Estimated by a model fitted to DFT

| Compound | Functional | Work of separation [J/m²] |
|---|---|---|
| HoTe(100)/ScS(100) interface | ML-predicted r2SCAN+rVV10 | 0.6 |
| PbSe(100)/cubic CdSe(100) interface | ML-predicted r2SCAN+rVV10 | 0.6 |